About these data: all values are estimated by a machine-learned model of the named method and are neither calculated nor measured. Some random noise has been added.

The short answer is that the surrogate r2SCAN+rVV10 work of adhesion (energy per area to part the interface into relaxed surfaces, leaving the impurity where the energy is lower) for Sb(0001)/GaN(11-20) (wurtzite structure) with 3/4 ML of Mg between film and substrate (remark: this method failed its lab check) is 1.37 J/m2.
With the surrogate HSE06 functional, the pair binding energy (energy of the isolated neutral defects minus that of the neutral pair) for tetragonal SrTiO3 with the Cu_i defect sitting right next to the S_i defect works out to 2.7 eV.
The surrogate HSE06 result for the neutral binding energy (referenced to the two isolated neutral defects, positive if pairing is favoured) of a defect pair in wurtzite ZnO with a single Cu interstitial next to the Sb_O substitutional defect is 2.1 eV.
The surrogate r2SCAN impurity-modified work of separation for an interface holding S at an areal density of 6.1 nm^-2 between Cr(110) and Pb-ended PbTiO3(100) (tetragonal perovskite structure) (remark: not checked against measurements) is about 0.29 J/m².
We report the surrogate r2SCAN segregation energy (final minus initial energy as the dopant leaves the semiconductor interior for the best interface site) for Zn occupying one Si site at the plane of contact between NiGe and SiGe(001) (remark: an idealized interface) as -0.9 eV.
We consider Sc on the Sr sublattice adjacent to Co at an interstitial site in SrTiO3 (remark: all defects neutral), for which the surrogate HSE06 defect-pair binding energy is about 1.8 eV.
Turning to the RuAl(110)/SrHfO3(001) (orthorhombic perovskite structure) boundary decorated with Cl impurities at 7.4e14 cm⁻² (remark: this method failed a lab check: a work of adhesion's change between two substrates), the surrogate r2SCAN+rVV10 relaxed separation energy per unit area amounts to 0.8 J/m2.
For reference, the surrogate r2SCAN relaxed interfacial work of separation for an overlayer of Ag(111) on Ti-ended Ti5Si3(10-11) (Mn5Si3 structure) with 9.8e14 atoms/cm² of O at the buried interface (remark: not checked against measurements) is 0.5 J/m2.
The surrogate HSE06 neutral-state binding energy for the 1NN complex of the vanadium interstitial with Ru substituting for Ge in Ge (Fd-3m) is about 2.05 eV.
Surrogate HSE06 predicts the binding energy (energy released when two neutral defects form a neutral pair) for zircon, ZrSiO4 with Ca on the Si sublattice sitting right next to a vacant Si site to be 1.7 eV.
Property: segregation energy per dopant atom; system: S at a site normally held by Si at the interface that Si(111) forms with Mg (remark: an idealized interface); surrogate r2SCAN value: about -1.9 eV.
The table lists the surrogate HSE06 defect-pair binding energy (all species neutral, positive for attraction) for an interstitial Au atom as a nearest neighbour of substitutional Ti on the In site in bixbyite In2O3 as 0.64 eV.
The short answer is that the surrogate HSE06 pairing energy (isolated neutral defects minus neutral pair, positive if bound) for La occupying one W site directly beside Ca occupying one W site in WSe2 (P63/mmc) is 0.4 eV.
Surrogate r2SCAN+rVV10 puts the relaxed work of adhesion for Ni(111)/Ti-ended 312 MAX-type Ti3AlC2(0001) with 6.2e14 atoms/cm² of N between film and substrate (remark: this method has passed no lab check, and failed one on pairs that react) at 3.6 J/m².
Based on surrogate HSE06, the binding energy (drop in energy from two distant neutral defects to one neutral pair) for a single F interstitial as a nearest neighbour of an interstitial Ru atom in Si is estimated at 0.8 eV.
